{"formula": "orthorhombic Ca15Th3Zr6Cr2N26", "sg": "Cmm2, No. 35", "case": "lithium on the calcium site (Li_Ca)", "xc": "ML-r2SCAN with HSE06 band edges", "remark": "further charges may be stable", "trap level Et − Ev (0/-) [eV]": 0.23}
{"formula": "Ca6Bi2AsP", "sg": "P21/c", "case": "O on As's site", "xc": "ML-r2SCAN+rVV10 with HSE06 band edges", "remark": "further charges may be stable", "trap level Et − Ev (0/-) [eV]": 1.52}
{"formula": "BaPbZr2S6", "sg": "P21/m", "case": "Bi on S's site", "xc": "ML-HSE06", "remark": "further charges may be stable", "trap level Et − Ev (0/-) [eV]": 0.85}
{"formula": "orthorhombic BaThInP3", "sg": "Cmcm, No. 63", "case": "antisite indium on the phosphorus sublattice (In_P)", "xc": "ML-DD-RSH-CAM", "remark": "further charges may be stable", "trap level Et − Ev (0/-) [eV]": 0.95}
{"formula": "Ga2O3", "sg": "R-3c", "case": "Mg on Ga's site", "xc": "ML-HSE06", "remark": "further charges may be stable", "trap level Et − Ev (0/-) [eV]": 0.64}
{"formula": "orthorhombic Na3AsSe4", "sg": "Pmn21, No. 31", "case": "sodium monovacancy (V_Na)", "xc": "ML-r2SCAN+rVV10 with HSE06 band edges", "remark": "further charges may be stable", "trap level Et − Ev (0/-) [eV]": 0.71}
{"formula": "monoclinic MgZn2Te3", "sg": "Cc, No. 9", "case": "nitrogen on the tellurium site (N_Te)", "xc": "ML-r2SCAN+rVV10 with HSE06 band edges", "remark": "further charges may be stable", "trap level Et − Ev (0/-) [eV]": 0.11}
{"formula": "orthorhombic Sr5HfNF11", "sg": "Cmme, No. 67", "case": "yttrium on the hafnium site (Y_Hf)", "xc": "ML-HSE06", "remark": "further charges may be stable", "trap level Et − Ev (0/-) [eV]": 1.24}
{"formula": "orthorhombic Ag2In2Te3Se", "sg": "Pnma, No. 62", "case": "tin on the indium site (Sn_In)", "xc": "ML-HSE06", "remark": "further charges may be stable", "trap level Et − Ev (0/-) [eV]": 0.99}
{"formula": "tetragonal Sr2ScSbO6", "sg": "I4/m, No. 87", "case": "oxygen monovacancy (V_O)", "xc": "ML-r2SCAN with HSE06 band edges", "remark": "further charges may be stable", "trap level Et − Ev (0/-) [eV]": 4.85}
{"formula": "rhombohedral Y2Te2S", "sg": "R-3m, No. 166", "case": "antisite sulfur on the tellurium sublattice (S_Te)", "xc": "ML-HSE06", "remark": "further charges may be stable", "trap level Et − Ev (0/-) [eV]": 1.76}
{"formula": "rhombohedral Rb3Ag3As2", "sg": "R-3m, No. 166", "case": "interstitial arsenic (As_i)", "xc": "ML-HSE06", "remark": "further charges may be stable", "trap level Et − Ev (0/-) [eV]": 1.14}
{"formula": "rhombohedral Ga3O3(PO4)", "sg": "R3m, No. 160", "case": "zinc on the gallium site (Zn_Ga)", "xc": "ML-r2SCAN with HSE06 band edges", "remark": "further charges may be stable", "trap level Et − Ev (0/-) [eV]": 1.87}
{"formula": "trigonal Y2O3", "sg": "P-3m1, No. 164", "case": "carbon on the oxygen site (C_O)", "xc": "ML-r2SCAN with HSE06 band edges", "remark": "further charges may be stable", "trap level Et − Ev (0/-) [eV]": 2.89}
{"formula": "BS2", "sg": "P21/c", "case": "F on S's site", "xc": "ML-r2SCAN+rVV10 with HSE06 band edges", "remark": "further charges may be stable", "trap level Et − Ev (0/-) [eV]": 1.62}
{"formula": "orthorhombic Ba2Sn", "sg": "Pnma, No. 62", "case": "zinc on the barium site (Zn_Ba)", "xc": "ML-r2SCAN with HSE06 band edges", "remark": "further charges may be stable", "trap level Et − Ev (0/-) [eV]": 0.30}
{"formula": "monoclinic Ca5Si2N6", "sg": "C2/m, No. 12", "case": "aluminum on the silicon site (Al_Si)", "xc": "ML-r2SCAN with HSE06 band edges", "remark": "further charges may be stable", "trap level Et − Ev (0/-) [eV]": 0.53}
{"formula": "cubic CdSc2Se4", "sg": "Fd-3m, No. 227", "case": "lithium on the cadmium site (Li_Cd)", "xc": "ML-r2SCAN with HSE06 band edges", "remark": "further charges may be stable", "trap level Et − Ev (0/-) [eV]": 0.01}
{"formula": "InSiO3", "sg": "P-31m", "case": "N on O's site", "xc": "ML-HSE06", "remark": "further charges may be stable", "trap level Et − Ev (0/-) [eV]": 1.96}
{"formula": "tetragonal Mg2SnSiAs4", "sg": "I-4, No. 82", "case": "nickel on the tin site (Ni_Sn)", "xc": "ML-DD-RSH-CAM", "remark": "further charges may be stable", "trap level Et − Ev (0/-) [eV]": 0.51}
{"formula": "cubic Au3NbTe4", "sg": "P-43m, No. 215", "case": "tungsten on the niobium site (W_Nb)", "xc": "ML-r2SCAN+rVV10 with HSE06 band edges", "remark": "further charges may be stable", "trap level Et − Ev (0/-) [eV]": 1.35}
{"formula": "rhombohedral BaZrO3", "sg": "R-3c, No. 167", "case": "niobium on the zirconium site (Nb_Zr)", "xc": "ML-r2SCAN with HSE06 band edges", "remark": "further charges may be stable", "trap level Et − Ev (0/-) [eV]": 4.29}
{"formula": "Ba4In2Te2S5", "sg": "P4/mbm", "case": "Mg on In's site", "xc": "ML-HSE06", "remark": "further charges may be stable", "trap level Et − Ev (0/-) [eV]": 0.36}
{"formula": "WS2", "sg": "P63/mmc", "case": "W vacancy", "xc": "ML-HSE06", "remark": "further charges may be stable", "trap level Et − Ev (0/-) [eV]": 0.41}